At the ML-r2SCAN+rVV10 level, Mg2ZnP2 [P21/m] (temperature: 300) shows a mean lattice thermal conductivity with one isotope of each element at 300 K by the Boltzmann equation in r2SCAN of 1.97 W/(m K).
At the ML-r2SCAN, from the Fermi surface level, monoclinic Lu2Sc2C3 [C2/m, monoclinic] shows a mean plasma frequency of 1.11 eV.
At the ML-r²SCAN level, orthorhombic CIr3(112) surface [Imma, orthorhombic] shows a work function of 5.48 eV.
At the ML-r2SCAN+rVV10 with HSE06 band edges level, hexagonal gallium(II) sulfide (0001) on rhombohedral In6WO12(12-3-1), fit 2 shows a valence offset (film less substrate) of 1.55 eV.
According to ML-HSE, triclinic NaYP2S6 [P-1, triclinic] has an electronic permittivity of 4.79.
At the ML-r²SCAN level, monoclinic Y2CuO4 [P2_1/c, monoclinic] shows a predicted band gap of 1.39 eV.
At the ML-r²SCAN level, largely disordered Be3W on amorphous HfO2 (remark: a learned potential made the glass) shows a unrelaxed work of separation of 3.47 J/m².
At the ML-r²SCAN level, hexagonal Cu2Pt2Se3O3(21-30) surface [P6/mmm, hexagonal] shows a surface energy of 0.63 J/m2.